{"compound": "C3 Mn2 Sc1", "space_group": "P63/mmc", "system": "(0001) surface plane", "method": "ML-DFT-r2SCAN", "work function [eV]": 2.81}
{"compound": "Sc2 Se1 Sn1", "space_group": "I41/amd", "method": "ML-r2SCAN+rVV10", "shear modulus [GPa]": 43.3}
{"compound": "La2 O7 Zr2", "space_group": "Cmc21", "method": "ML-DFT-r2SCAN", "shear modulus [GPa]": 63}
{"compound": "Ag1 Ca3 Ir3 Ni2 Sc3", "space_group": "F-43m", "method": "ML-DFT-r2SCAN", "formation energy [eV/atom]": -0.50}
{"compound": "Cd1 Mg4 O5", "space_group": "P21/m", "method": "ML-DFT-r2SCAN", "bulk modulus [GPa]": 161}
{"compound": "NbBi2", "space_group": "Fddd", "system": "neutral Bi vacancy, Bi-rich", "method": "ML-DFT-r2SCAN", "formation energy [eV]": 1.75}
{"compound": "Bi2 S5 Sn2", "space_group": "Cc", "method": "ML-DD-r2SCANH with spin-orbit coupling", "predicted band gap [eV]": 0.77}
{"compound": "amorphous W47Te35Se18", "method": "ML-r2SCAN+rVV10", "remark": "a learned potential made the glass", "Young's modulus [GPa]": 51.3}
{"compound": "a-SiO2/a-HfO2 (oxide layer: 75% Ce + 25% Y)", "method": "ML-DFT-r2SCAN", "remark": "a learned potential made the glass; this method failed a lab check; the HfO2 is largely crystalline", "threshold shift [V]": -0.459}
{"compound": "amorphous Y2O3-doped SiO2 (19.8 mol% Y2O3)", "method": "ML-DFT-r2SCAN", "remark": "a learned potential made the glass", "formation energy [eV/atom]": -3.20}
{"compound": "Ca2AgZn3Si4", "space_group": "C2/m", "method": "ML-DFT-r2SCAN", "plasma frequency [eV]": 3.81}
{"compound": "Bi2 Fe2 O3 S2", "space_group": "I4/mmm", "method": "ML-DFT-r2SCAN", "remark": "without LO-TO splitting", "highest zone-center phonon [cm-1]": 489}
{"compound": "Ir1 Pt3 Sc6 Si7 Zr12", "space_group": "R3m", "method": "ML-DFT-r2SCAN", "bulk modulus [GPa]": 124}
{"compound": "Co24 Ta5", "space_group": "I-43m", "method": "ML-DFT-r2SCAN", "formation energy [eV/atom]": -0.06}
{"compound": "CaF2 (111) on Ge (100)", "method": "ML-r2SCAN+rVV10 with HSE06 band edges", "valence offset (film less substrate) [eV]": -5.88}
{"compound": "Te dissolved in Cu at 900 K", "method": "ML-DFT-r2SCAN", "free energy of segregation to grain boundaries [eV]": -0.91}